* CsAgInBr6 (space group No. 5): ML-r²SCAN+rVV10 ΔH_f -0.99 eV atom⁻¹
* Pd8Zn (110) (space group No. 139): ML-DFT (r2SCAN) vacuum work function 5.01 eV
* ordered Cd0.25Zn0.75S (space group No. 215), one cadmium and one zinc atom with their lattice sites swapped, charge: 0: ML-r²SCAN+rVV10 formation energy of a close antisite pair -0.09 eV
* In4SnGeSe8 (space group No. 160): ML-r²SCAN+rVV10 predicted electronic band gap 0.00 eV
* Ti2In5 on GaN(10-10): ML-r²SCAN with HSE06 band edges (remark: this method failed a lab check) n-SBH 0.68 eV
* rhombohedral B6P(01-12)/trigonal Se(10-10) heterojunction: ML-r²SCAN+rVV10 with HSE06 band edges band offset VBM(film) − VBM(substrate) -1.45 eV
* Au(001) on Nb2O5(110) (B-type pentoxide structure): ML-r²SCAN+rVV10 (remark: this method failed a lab check) W_sep 0.72 J/m^2
* Th9Zn12Mo2Pt14 (space group P-3m1): ML-DFT (r2SCAN) electron-phonon resistivity at 300 K 63 μΩ-cm
* Al8BC5 (space group R-3m): ML-DFT (r2SCAN) electron-phonon resistivity at 300 K 44.5 μΩ-cm
* In0.375Ga0.625P/AlAs0.5P0.5 on GaP(001): ML-HSE06 + spin-orbit coupling (remark: this method failed a lab check) band offset VBM(first layer) − VBM(second layer) 0.36 eV
* HfTa4FeP3C3 (space group No. 15): ML-DFT (r2SCAN) predicted electronic band gap 0.00 eV
* AgHgInTe3 (011) (space group No. 20): ML-r²SCAN+rVV10 surface energy σ 0.34 J/m^2
* CrFeW2O9 (10-10) (space group No. 147): ML-DFT (r2SCAN) ionization potential (IP) 7.35 eV
* CsNaPb2Cl6 (space group R3): ML-r²SCAN+rVV10 hole effective mass 0.54 m0
* Mg3H4O (space group No. 63): ML-DFT (r2SCAN) ΔH_f -0.90 eV atom⁻¹
* SrBe2O3 (space group No. 44), at 300 K: ML-DFT (r2SCAN) phonon thermal conductivity of the isotopically pure crystal 11.6 W/m-K